Task: estimate the ML-r2SCAN meta-GGA result for CdBiO₅P (P1̄, no. 2) (calculated at 300 K).
Answer: Wigner coherence term as a percentage of total κL 11.1